ML estimates for known or invented materials (not calculations)

When the Hg0.6875Zn0.3125S0.1875Se0.8125–InSb heterointerface, strained to GaSb (001) is calculated with ML-HSE06+SOC, the predicted bandgap of Hg0.6875Zn0.3125S0.1875Se0.8125 is 0.34 eV.
When the GaSb–GaAsSb (75% Sb) heterointerface, strained to InP (001) is calculated with ML-HSE06+SOC, the predicted bandgap of GaSb is 0.7 eV.
We ran ML-HSE06+SOC on the InGaP (43.75% In)–In0.4375Al0.5625As0.5Sb0.5 heterointerface, strained to GaAs (001) and found that its predicted bandgap of In0.4375Ga0.5625P is 2.0 eV.
When the SiGe (21.875% Ge)–InGaAs (75% In) heterointerface, strained to GaAs0.4375P0.5625 (001) is calculated with ML-HSE06+SOC, the predicted bandgap of Si0.78125Ge0.21875 is 1.1 eV.
When the AlAsSb (75% Sb)–In0.1875Ga0.8125As0.5Sb0.5 heterointerface, strained to InP (110) is calculated with ML-HSE06+SOC, the predicted bandgap of AlAs0.25Sb0.75 is 1.1 eV.
We ran ML-HSE06+SOC on the In0.5625Al0.4375As0.4375P0.5625–InGaP (37.5% In) heterointerface, strained to GaAs0.875Sb0.125 (001) and found that its predicted bandgap of In0.5625Al0.4375As0.4375P0.5625 is 1.9 eV.
When GaSb/In0.25Al0.6875Ga0.0625As on InAs(001) is calculated with ML-HSE06+SOC, the predicted bandgap of GaSb is 0.6 eV.
When Al0.8125Ga0.1875P/Hg0.5Zn0.5S0.6875Se0.3125 on GaP0.9375Sb0.0625(001) is calculated with ML-HSE06+SOC, the predicted bandgap of Al0.8125Ga0.1875P is 2.2 eV.